# Predictions of a model fitted to DFT for known or invented materials (not first-principles results)

We ran ML-r2SCAN meta-GGA on Rh3EuB in Pm-3m and found that its wavelength of the reflectance dip is 559 nm.